Rough figures, taken from calculations and perturbed at random

{"formula": "monoclinic HfO2", "sg": "P21/c", "case": "La on Hf's site", "xc": "approximate HSE06 hybrid DFT", "transition level above valence band (0/-1) [eV]": 0.87}